Output of a DFT surrogate for known or invented materials (not first-principles results)

[ML-r2SCAN with HSE06 band edges] HfN contact on Si(111) (remark: this method failed a lab check): n-type Schottky barrier height = 0.51 eV